Formula	Method	Remark	Modulus of elasticity [GPa]
glassy B$_{0.53}$Nb$_{0.47}$O$_{1.97}$	ML-r²SCAN+rVV10	a learned potential made the glass	52.3
amorphous Ti37Ge28Nb18Hf17 oxide	ML-r²SCAN+rVV10	a learned potential made the glass	92
glassy S$_{0.64}$Ge$_{0.19}$Se$_{0.17}$	ML-r²SCAN+rVV10	a learned potential made the glass	11.3
glassy La$_{0.68}$Ta$_{0.2}$Ti$_{0.12}$O$_{1.76}$	ML-r²SCAN+rVV10	a learned potential made the glass	86
amorphous Si5Se88Te7	ML-r²SCAN+rVV10	a learned potential made the glass	12.1
non-crystalline Fe$_{0.58}$Ga$_{0.21}$Ta$_{0.18}$Zr$_{0.03}$	ML-DFT (r2SCAN)	a learned potential made the glass; the modulus is about 15% above a fully relaxed glass's	133
glassy Zn$_{0.77}$Hf$_{0.13}$Ga$_{0.1}$O$_{1.18}$	ML-r²SCAN+rVV10	a learned potential made the glass	98
glassy Hf$_{0.42}$Zr$_{0.32}$Y$_{0.15}$Al$_{0.11}$O$_{1.87}$	ML-r²SCAN+rVV10	a learned potential made the glass	140
glassy Sn$_{0.35}$Ti$_{0.34}$Hf$_{0.21}$Y$_{0.1}$O$_{1.95}$	ML-r²SCAN+rVV10	a learned potential made the glass	128
glassy Mo$_{0.63}$H$_{0.37}$ (ρ = 1.738 g/cm³)	ML-r²SCAN+rVV10	a learned potential made the glass	149
glassy silicon aluminum zirconium oxynitride (Si$_{0.56}$Al$_{0.35}$Zr$_{0.09}$O$_{0.99}$N$_{0.557}$)	ML-r²SCAN+rVV10	a learned potential made the glass	151
glassy S$_{0.79}$In$_{0.1}$Ge$_{0.06}$Te$_{0.05}$	ML-r²SCAN+rVV10	a learned potential made the glass	16.7
non-crystalline Cu$_{0.39}$Fe$_{0.38}$B$_{0.23}$	ML-DFT (r2SCAN)	a learned potential made the glass; the modulus is about 15% above a fully relaxed glass's	140
glassy Sb$_{0.39}$Ge$_{0.24}$Mg$_{0.22}$Se$_{0.15}$	ML-r²SCAN+rVV10	a learned potential made the glass	45.6
glassy Si$_{0.85}$P$_{0.12}$B$_{0.03}$O$_{2.04}$	ML-r²SCAN+rVV10	a learned potential made the glass	62
amorphous B89Y11 oxide	ML-r²SCAN+rVV10	a learned potential made the glass	49.2